1. monoclinic PtGeO4 (#12): ML-HSE06 predicted energy band gap 3.62 eV